Estimates for ideal, clean interfaces

ML-estimated r2SCAN+rVV10 gives Zn(0001) on an Y2Si2O7(110) (thortveitite structure) substrate (remark: this method failed a lab check: a work of adhesion's change between two substrates) an interface separation energy of 0.67 J m-2.
ML-estimated r2SCAN+rVV10 gives a ZrH2(101)/ZrSe2(0001) junction (remark: this method failed a lab check: work of separation) a work of separation per unit area of 0.8 J m-2.
ML-estimated r2SCAN+rVV10 predicts that Ba(110) on a KMgF3(110) (cubic perovskite structure) substrate (remark: this method failed a lab check: a work of adhesion's change between two substrates) has an interface separation energy of 0.51 J m-2.
ML-estimated r2SCAN+rVV10 predicts that a PrHg(100)/Ca2AsI(10-11) junction (remark: this method failed a lab check: work of separation) has a work of separation per unit area of 1.13 J m-2.